Surrogate-model predictions

β-Ga2O3 (space group C2/m), carbon–iron complex (C_{Ga}–Fe_{i}) by surrogate DFT-HSE06 (remark: shallow levels aren't counted) -> transition level above valence band (+2/+1) 3.18 eV
hexagonal BN, carbon–magnesium complex (C_{B}–Mg_{B}) by ML-estimated DFT-HSE06 -> binding energy (positive if they attract) (between neutral defects) 3.73 eV
α-Al2O3 (space group R-3c), I on O's site next to Li on Al's site by estimated DFT-HSE06 (remark: shallow levels aren't counted) -> transition level below conduction band (+4/+3) 7.44 eV
monoclinic HfO2 (space group P21/c), N on O's site next to interstitial Cr by ML-predicted DFT-HSE06 -> binding energy (positive if they attract) (between neutral defects) 2.84 eV
4H-SiC (space group P63mc), B on C's site next to Ge on C's site by ML-predicted DFT-HSE06 -> binding energy (positive if they attract) (B_C(0) + Ge_C(+1) → B_C–Ge_C(+1)) 1.13 eV
GeO2 (space group P42/mnm), W migration by the interstitial mechanism, rutile, charge +2 by ML-DFT-HSE06 -> migration barrier 1.83 eV
ordered Hf0.5Zr0.5O2 (space group Pc), yttrium–nitrogen complex (Y_{Zr}–N_{i}), ordered alloy structure by estimated DFT-HSE06 -> binding energy (positive if they attract) (Y_Zr(0) + N_i(+3) → Y_Zr–N_i(+3)) 0.86 eV
diamond cubic Si, chlorine–sodium complex (Cl_{i}–Na_{i}) by ML-predicted DFT-HSE06 -> binding energy (positive if they attract) (Fermi level at the valence band's top) -0.06 eV
monoclinic ZrO2 (space group P21/c), antimony–titanium complex (Sb_{Zr}–Ti_{Zr}) by surrogate DFT-HSE06 (remark: shallow levels aren't counted) -> transition level above valence band (-1/-2) 3.92 eV
wurtzite GaN (space group P63mc), Y on Ga's site next to interstitial F by ML-predicted DFT-HSE06 -> binding energy (positive if they attract) (Y_Ga(0) + F_i(0) → Y_Ga–F_i(0)) 0.71 eV
InGaZnO4 (space group P2/m), zirconium–manganese complex (Zr_{Ga}–Mn_{i}), ordered alloy structure by ML-estimated DFT-HSE06 -> binding energy (positive if they attract) (between neutral defects) 0.2 eV